1. YIn5N6 in Cm: ML-r2SCAN maximum longitudinal piezoelectric voltage coefficient g33* 52 mV m/N
2. SiBaN2 in I-42d: ML-r2SCAN maximum longitudinal piezoelectric voltage coefficient g33* 39 mV m/N
3. Al2TeSe2 in I4_1md: ML-r2SCAN+rVV10 and r2SCAN maximum longitudinal piezoelectric voltage coefficient g33* 42 mV m/N
4. Ag2CdGeSe2S2 in C2: ML-r2SCAN maximum longitudinal piezoelectric voltage coefficient g33* 87 mV m/N
5. Sr5YMn2GaRu3O22 in Cc: ML-r2SCAN+U and HSE06 maximum longitudinal piezoelectric voltage coefficient g33* 15 mV m/N
6. SrPtTeO6 in P312: ML-r2SCAN maximum longitudinal piezoelectric voltage coefficient g33* 28 mV m/N
7. SO(PuO3)2 in Cmc2_1: ML-r2SCAN+rVV10 and r2SCAN maximum longitudinal piezoelectric voltage coefficient g33* 59 mV m/N
8. Y3CuGeS7 in P6_3: ML-r2SCAN maximum longitudinal piezoelectric voltage coefficient g33* 231 mV m/N
9. Ba6Ta2GaFeO14 in P1: ML-r2SCAN+U and HSE06 maximum longitudinal piezoelectric voltage coefficient g33* 35 mV m/N
10. BaMg7Te8 in F-43m: ML-r2SCAN+rVV10 and r2SCAN maximum longitudinal piezoelectric voltage coefficient g33* 106 mV m/N
11. Mg2MnTiO5 in Ima2: ML-r2SCAN+U and HSE06 maximum longitudinal piezoelectric voltage coefficient g33* 50 mV m/N
12. Sc2In4Ni3O12 in Pnc2: ML-r2SCAN maximum longitudinal piezoelectric voltage coefficient g33* 16 mV m/N
13. Ba2Sb2O5 in C222_1: ML-r2SCAN maximum longitudinal piezoelectric voltage coefficient g33* 17 mV m/N
14. DyAsO4 in P3_121: ML-r2SCAN maximum longitudinal piezoelectric voltage coefficient g33* 18 mV m/N
15. RhCuSc4S8 in R3m: ML-r2SCAN maximum longitudinal piezoelectric voltage coefficient g33* 15 mV m/N
16. Mg4O(PO4)2 in P2_1: ML-r2SCAN maximum longitudinal piezoelectric voltage coefficient g33* 49 mV m/N
17. Sr2LaVN4 in Pmn2_1: ML-r2SCAN maximum longitudinal piezoelectric voltage coefficient g33* 216 mV m/N
18. BTe in P-6m2: ML-r2SCAN+rVV10 and r2SCAN maximum longitudinal piezoelectric voltage coefficient g33* 36 mV m/N
19. AgBi5O8 in F-43m: ML-r2SCAN+rVV10 and r2SCAN maximum longitudinal piezoelectric voltage coefficient g33* 26 mV m/N
20. Rb2Br2 in P-62m: ML-r2SCAN+rVV10 and r2SCAN maximum longitudinal piezoelectric voltage coefficient g33* 172 mV m/N
21. Li8N2S in I4_1md: ML-r2SCAN maximum longitudinal piezoelectric voltage coefficient g33* 50 mV m/N
22. Al2BiP in I-42d: ML-r2SCAN+rVV10 and r2SCAN maximum longitudinal piezoelectric voltage coefficient g33* 11 mV m/N
23. Al4Sb3As in I-42m: ML-r2SCAN+rVV10 and r2SCAN maximum longitudinal piezoelectric voltage coefficient g33* 11 mV m/N
24. Pb2NiO(SeO3)2IF in P2_1: ML-r2SCAN maximum longitudinal piezoelectric voltage coefficient g33* 105 mV m/N
25. MgCdZn2S4 in I-42m: ML-r2SCAN maximum longitudinal piezoelectric voltage coefficient g33* 52 mV m/N
26. Y3Sb5O12 in I-43m: ML-r2SCAN maximum longitudinal piezoelectric voltage coefficient g33* 21 mV m/N
27. CaLaMnZrO6 in P1: ML-r2SCAN+U and HSE06 maximum longitudinal piezoelectric voltage coefficient g33* 16 mV m/N
28. B2O3 in P6_3: ML-r2SCAN maximum longitudinal piezoelectric voltage coefficient g33* 50 mV m/N
29. Sr3BeMn2O8 in P4mm: ML-r2SCAN+U and HSE06 maximum longitudinal piezoelectric voltage coefficient g33* 18 mV m/N
30. KSmSiS4 in P212121: ML-r2SCAN+rVV10 and r2SCAN maximum longitudinal piezoelectric voltage coefficient g33* 11 mV m/N
31. Mg2GaReO6 in R3: ML-r2SCAN+U and HSE06 maximum longitudinal piezoelectric voltage coefficient g33* 38 mV m/N
32. Dy3MnGaS7 in P6_3: ML-r2SCAN and HSE06 maximum longitudinal piezoelectric voltage coefficient g33* 91 mV m/N